# Approximate values from a learned model for real and hypothetical materials

Formula & Space group & System & Method & Remark & Result \\
\hline
Al0.625Ga0.375As/Cd0.0625Mg0.9375S0.5625Se0.4375 on ZnS0.125Se0.875(001) & - & - & ML-HSE06+SOC & this method failed a lab check & hole barrier from the first layer into the second 1.81 eV \\
Tl$_{2}$OsO$_{5}$ & P2$_{1}$/c, #14 & - & ML-DFT (r2SCAN) & - & bulk modulus 20.2 GPa \\
BaTiOF4 & Pbcm & (110) surface, from the bulk band edges & ML-DFT (r2SCAN) & - & ionization potential 7.23 eV \\
BiN (100) surface & F$\bar{4}$3m, #216 & from the bulk band edges & ML-DFT (r2SCAN) & - & ionization potential 4.17 eV \\
I4/mmm Pt2Si(100) on P63/mmc WSe2(0001) & - & - & ML-r²SCAN+rVV10 with HSE06 band edges & this method failed a lab check & electron barrier 0.75 eV \\
Na$_{2}$WO$_{4}$ & Pnnm, #58 & O vacancy defect & ML-DD-RSH-CAM & further charges may be stable & transition level above valence band (0/-1) 7.04 eV \\
Al$_{2}$In$_{7}$Ga$_{7}$Sb$_{16}$ & F$\bar{4}$3m, #216 & - & ML-DFT (r2SCAN) & - & estimated band gap 0.33 eV \\
bismuth (0001)/ML bismuth oxybromide junction & - & - & ML-r²SCAN+rVV10 & - & unrelaxed work of separation 0.27 J/m² \\
K$_{5}$AgCl$_{6}$ & C2/m, #12 & - & ML-hybrid DFT (HSE06) & - & estimated band gap 5.12 eV \\
BiSbO$_{2}$S & P2$_{1}$, #4 & - & ML-GW (G0W0 from r²SCAN) & - & estimated band gap 2.75 eV \\
K$_{2}$Ni$_{2}$O$_{3}$ & P2$_{1}$/c, #14 & - & ML-DFT (r2SCAN) & - & mean lattice thermal conductivity with one isotope of each element at 300 K by the Boltzmann equation in r2SCAN 2.00 W/(m K) \\
LaMn$_{3}$B$_{5}$As$_{3}$W$_{3}$ (310) surface & Pm$\bar{3}$m, #221 & - & ML-r²SCAN+rVV10 & - & surface energy 1.73 J/m2 \\
CaMg2Au3 & Cmcm & (010) surface & ML-DFT (r2SCAN) & - & work function 3.58 eV \\
amorphous As62Al38 oxynitride with 35% N & - & - & ML-hybrid DFT (HSE06) & a learned potential made the glass & estimated gap with tail states 3.52 eV \\
Fm-3m PrH2(111) on Fm-3m PbSe(100) & - & - & ML-r²SCAN+rVV10 with HSE06 band edges & this method failed a lab check; 4f levels left out & electron barrier -0.58 eV \\
a-Hf$_{0.7}$Y$_{0.3}$O$_{1.85}$ in contact with silicon & - & - & ML-r²SCAN with hybrid band edges & a learned potential made the glass; this method failed a lab check & electron barrier 1.60 eV \\
sodalite-type tetracalcium trialuminate (100) contacted by α-Ti$_{3}$AlC$_{2}$ (0001) & - & - & ML-r²SCAN+rVV10 with HSE06 band edges & this method failed a lab check & electron barrier 0.82 eV \\
MgS$_{2}$O$_{7}$ & P$\bar{1}$, #2 & neutral S vacancy defect, in the sulfur-rich limit & ML-DFT (r2SCAN) & - & formation energy 8.20 eV \\
Mn4Fe3Al & P4mm & (104) surface & ML-DFT (r2SCAN) & - & surface energy 1.92 J/m2 \\
cubic thulium oxide (110) on a cubic zinc sulfide (100) substrate & - & - & ML-r²SCAN+rVV10 with HSE06 band edges & 4f levels left out & valence offset (film less substrate) -1.61 eV \\
Rb2Hf(IO3)6 & Pmna & - & ML-DFT (r2SCAN) & - & hole mass 4.2 m_e \\
Ga$_{4}$SnS$_{7}$ & Pc, #7 & As dopant on a S site, in the growth environment that most promotes this defect & ML-r²SCAN with HSE06 band edges & further charges may be stable & formation energy with Fermi level in mid gap 0.69 eV \\
a-GeAsTeS (atomic ratio Ge:As:Te:S = 4:13:7:76) & - & - & ML-r²SCAN+D3 & a learned potential made the glass & formation energy 0.01 eV/atom \\
CaPb$_{2}$MnCl$_{8}$ & P2/m, #10 & - & ML-r²SCAN+U+rVV10 & - & hole mass 1.52 m_e \\
Pt$_{2}$GaBTe$_{4}$ (101) surface & I$\bar{4}$, #82 & - & ML-DFT (r2SCAN) & - & surface energy 0.28 J/m2 \\
K(110) on TiO2-ended BaTiO3(001) (cubic perovskite structure) & - & - & ML-r²SCAN+rVV10 & this method failed a lab check & work of separation 1.24 J/m² \\
amorphous Al51Si49 oxynitride with 34% N & - & - & an ML model of a learned potential & - & density 2.80 g/cm³ \\
Im-3m Mo(111) on R-3m Sb2Te2Se(0001) & - & - & ML-r²SCAN+rVV10 with HSE06 band edges & this method failed a lab check & electron barrier -0.20 eV \\
Dy$_{2}$BeLa$_{8}$O$_{16}$ & P2$_{1}$/c, #14 & single Be ↔ Dy site swap, charge: 0 & ML-DFT (r2SCAN) & - & energy to exchange two nearby atoms 1.83 eV \\
EuSi2 on CdSe(0001) & - & - & ML-r²SCAN with HSE06 band edges & this method failed a lab check & electron barrier -0.50 eV \\
tetragonal tin dioxide (110) on a tetragonal Cu$_{2}$CdSiTe$_{4}$ (001) substrate & - & - & ML-r²SCAN+rVV10 with HSE06 band edges & - & valence offset (film less substrate) -3.02 eV \\
Al$_{4}$SiO$_{8}$ & C2/m, #12 & vanadium dopant on an Al site, in the growth environment that most promotes this defect & ML-r²SCAN with HSE06 band edges & further charges may be stable & formation energy with Fermi level in mid gap 0.58 eV \\